Learned estimates of DFT results for possibly hypothetical materials:

According to ML-DFT-r2SCAN, TeH28C30O7 in P42/mcm has a bulk modulus of 12.3 GPa.